Predictions of a model fitted to DFT

ML-r2SCAN run on Sc3Mg4Ge in Immm finished: stiffness matrix element C66 = 53.4 GPa
ML-r2SCAN run on tetragonal Sr2NbAl in P4/mmm, #123 finished: stiffness matrix element C66 = 23.1 GPa
ML-r2SCAN run on tetragonal LiCa4Mn4Cu4B7 in P4/mmm, #123 finished: stiffness matrix element C66 = 66.9 GPa
ML-r2SCAN run on orthorhombic H2Nb3 in Cmce, #64 finished: stiffness matrix element C66 = 58.9 GPa